Machine-learning estimates (not first-principles results).

Mo8P4CN (space group Pbam), (100) surface by ML-PBEsol -> workfunction 4.72 eV
SrPtIr (space group Cmcm) by ML-r2SCAN+rVV10 -> formation enthalpy -0.60 eV atom⁻¹
a-Si₀.₈₆₅C₀.₁₃₅:H (4 at.% H, mass density 2.175 g cm⁻³) by ML-r2SCAN (remark: a learned potential made the glass) -> static relative permittivity εr 16.3
OSb2 (space group P21/m) by ML-PBEsol + spin-orbit coupling -> bulk resistivity at room temperature 60 μΩ cm